Estimates, from a fitted model

For each compound: ML-estimated fundamental gap [electronvolts]; ML-estimated volume per atom [Å³]; ML-estimated thermal conductivity [W/(m K)]
Cs5Nb2S4Br9 | 2.18 34.5 0.456
P1.83Ag0.17S3 (Pnma) | 2.19 22.7 1.77
KTbBaSe3 | 2.88 31.0 1.62
Rb1.94Cs0.06SnIBr5 | 2.17 36.3 0.455
La0.3Nd1.7Hf2O7 | 5.06 13.84 1.68
AgGa0.71In0.29Se2 | 1.61 25.1 0.61
TlBF6 | 5.07 13.74 1.77
TbSmS3 | 2.16 22.5 1.38
Sb4Ba9S15 | 2.50 29.5 0.90
Sr2NdNbO6 | 3.88 14.60 1.82
Na3Dy0.99B0.01Cl6 | 6.21 25.4 1.06
Li0.9Cu5.1Hg3As4S12 | 1.54 20.5 0.75
Na0.16Ag1.84F | 1.67 15.47 2.73
K2AgPS4 | 2.79 25.5 0.65
Cs2.7K0.3InNb2Se11 | 1.51 31.7 0.53
Sr2SmTaO6 | 4.44 14.50 2.10
EuTb0.96V0.04CuSe3 | 1.66 24.1 1.16
Sr2Be3P10O30 | 8.12 12.56 2.48
Al4Zn3TeSe8 | 3.17 24.4 2.62
BaEu2Bi2 | 0.41 39.6 1.46
Pb2Sn0.8Ge0.2SbO6.5 | 3.26 14.02 1.53
Ca3Al2As0.2P3.8 | 1.92 22.3 2.57
Ca0.96La0.04SnO3 | 4.67 12.46 4.08
CoP2.55B0.45 | 0.41 12.87 13.8
La1.97Ag0.03O3 | 4.89 17.07 3.37
Ba6C5O | 1.56 26.7 1.19
Hf1.01Ti0.99O4 | 3.56 11.21 3.59
CsAg5(PS4)2 | 2.61 22.9 0.258
La2Pd0.9Zn0.1O4 | 1.56 14.76 3.00
LiBr0.9Cl0.1 (Fm-3m) | 7.33 20.6 1.28
MnAlLuO4 | 4.18 11.50 4.43
N2Cd3(SeO3)4 (P-1) | 4.24 14.89 1.37